However they are worded, all statements below give machine-learned estimates of the named method's results, not calculations or measurements. Some random noise has been added.

Here the interface segregation energy (referenced to the dopant inside the semiconductor, negative if the best interface site attracts it) for a single N interstitial at the plane of contact between amorphous Y0.9Hf0.1O1.55 and SiGe3(001) (remark: an idealized interface; a learned potential made the glass) is given by ML-estimated r2SCAN as about -1.3 eV.
The defect-defect binding energy for a single vanadium adatom immediately neighbouring P substituting for Se in monolayer WSe2 (remark: all defects neutral), according to ML-estimated HSE06, is about 1.2 eV.
This section concerns the Na_i defect directly beside Ru at a site normally held by B in BAs (F-43m), whose binding energy (cost of moving the two defects far apart, all species neutral) in ML-estimated HSE06 is 0.6 eV.
For a system consisting of an interstitial Mo atom at the plane of contact between Mo3Si and Ge(110) (remark: an idealized interface), the ML-estimated r2SCAN interface segregation energy is about -3.46 eV.
Within ML-estimated r2SCAN, the interfacial work of separation for the In(101)/LaGaO3(120) (orthorhombic perovskite structure) junction incorporating 8.8e14 atoms/cm² of Al (remark: not checked against measurements) comes to 0.86 J/m².
In this work, the neutral-pair binding energy (positive when the pair is more stable than its separate neutral parts) for C on the Te sublattice and C on the Te sublattice side by side in ZnTe at the ML-estimated HSE06 level is about -0.31 eV.
Next is interstitial Zr at an interface site in the alpha-FeSi2 (tetragonal)/Si(001) stack (remark: an idealized interface), where ML-estimated r2SCAN puts the segregation energy (negative when the best interface site is more stable than a site inside the semiconductor) at -2.5 eV.
Based on ML-estimated HSE06, the pair stabilization energy (energy saved by combining two neutral defects into a neutral complex) for a complex of one B atom in place of a host Si atom and C on the Ge sublattice at nearest-neighbour separation in SiGe is estimated at about -0.7 eV.
Applied to a complex of one Li atom in an interstitial position and Se substituting for O at nearest-neighbour separation in crystalline InGaZnO4, with Ga and Zn ordered in rows, ML-estimated HSE06 gives the pair dissociation energy (energy needed to split the neutral pair into isolated neutral defects) as -0.46 eV.
The binding energy (neutral pair relative to its separate neutral parts, positive if bound) that ML-estimated HSE06 assigns to F at an interstitial site adjacent to a single Mg atom replacing Al in Al2O3 (C2/m) is about 0.90 eV.
The relaxed work of separation (cost per unit area of detaching the film, with the impurity on the more favourable face) obtained with ML-estimated r2SCAN for the Sn(100)/HfN(001) (rock salt structure) stack with an amount of S equivalent to 0.83 ML between the layers (remark: not checked against measurements) is about 0.55 J/m².
Question: For a pair of adjacent defects in monolayer MoSe2 comprising an extra Mn atom on the monolayer and the Hf adatom, what is the complex binding energy (sum of the two neutral formation energies minus that of the neutral pair) in ML-estimated HSE06? Answer: about 1.5 eV.
The short answer is that the ML-estimated r2SCAN relaxed work of adhesion for Bi(0001) on TaN(10-10) (tungsten carbide structure) with 8.9 atoms/nm² of Si between them (remark: not checked against measurements) is 0.64 J/m2.
In ML-estimated r2SCAN, the segregation energy (negative when the best interface site is more stable than a site inside the semiconductor) associated with a substitutional S atom at an interface site in the amorphous Y0.6B0.4O1.5/Si(001) stack (remark: an idealized interface; a learned potential made the glass) is -1.3 eV.
Note that the ML-estimated r2SCAN relaxed work of adhesion for Ba(110) on TiC(110) (rock salt structure) with F at an areal density of 14.2 nm^-2 trapped beneath the film (remark: not checked against measurements) is 1.2 J/m2.
